ML-r2SCAN+rVV10 predicts that two-layer GaO₂ (remark: this method failed a lab check) has a work of separation of 0.461 J/m^2.
ML-r2SCAN+rVV10 gives InSi₃Ag₃P₃F₂₇ in P2₁3 a ΔEf of -2.75 eV per atom.
ML-r2SCAN meta-GGA predicts that Cu in dilute solid solution in W in Pm-3n has a solution energy relative to the elemental solute of 1.23 eV.
ML-r2SCAN with HSE06 band edges gives the point defect Hᵢ in LaCuHf₂N₄ in Cmcm (remark: further charges may be stable) a (+/0) CTL above the VBM of 0.98 eV.